# Estimates from a network trained on simulations for real and hypothetical materials (not calculations)

[ML-r2SCAN+D3] glassy Ge₀.₂₂Si₀.₀₄As₀.₂₆S₀.₄₈ (remark: a learned potential made the glass): per-atom formation energy = -0.17 eV per atom
[ML-r2SCAN] Li₁₈Mg₃Te₈S₄ (P4̄2₁c): ion-clamped dielectric constant (r²SCAN) = 4.57
[ML-r2SCAN] Y₄CoSb₃ (R3̄m): Drude plasma frequency = 1.57 eV
[ML-r2SCAN+rVV10 with HSE06 band edges] film of Pm3̄m PrCd(100) on Pnma Ca₂GeO₄(100) (remark: this method failed a lab check; 4f levels left out): electron Schottky barrier = 0.22 eV
[ML-r2SCAN+rVV10 with HSE06 band edges] Au(111)/1L-SnSe₂ (remark: this method failed a lab check): electron Schottky barrier = 0.04 eV
[ML-r2SCAN] sodium metaantimonate (C2/c): compression modulus = 80 GPa
[ML-r2SCAN+U and HSE06] GaRhF₆ (R3̄): static k value = 5.29
[ML-r2SCAN+rVV10] Fe(110)–Sr-terminated SrZrO₃(010) interface (remark: this method failed a lab check): reversible work per unit area to separate the interface into two free surfaces = 1.25 J m-2
[ML-r2SCAN] amorphous Zr41Si33P17Na9 oxide (remark: a learned potential made the glass): static dielectric constant ε0 = 9.6
[ML-r2SCAN] glassy Si₀.₅₅Ta₀.₄₁Hf₀.₀₄O₂.₂₀₅ (remark: a learned potential made the glass): static dielectric constant ε0 = 8.1
[ML-r2SCAN+rVV10] Zn₂TeS (I2₁2₁2₁): effective mass of electrons = 0.165 m_e
[ML-r2SCAN+rVV10] Pm-3m FeCo(110) on P63/mmc InGaO3(0001) (remark: this method failed a lab check): work per unit area to separate the interface into two free surfaces = 1.81 J m-2